Machine-learning estimates, not calculations

Task: estimate the surrogate r2SCAN+rVV10 result for a film of NiAl (110) (Pm-3m) on Zr5Si3 (10-10) (P63/mcm).
Answer: work of separation 3.5 J/m²